Rough figures, taken from calculations and perturbed at random

## wurtzite AlN [P63mc], first-neighbour pair formed by Be occupying one Al site and the Sc-on-Al substitution
approximate HSE06 results
neutral complex dissociation energy: 0.06 eV

## corundum (Al2O3), C occupying one O site immediately neighbouring C on the Al sublattice
approximate HSE06 results
remark: a level of C_Al–C_O may be missing
thermodynamic charge transition level (0/-1) from the valence band: 3.66 eV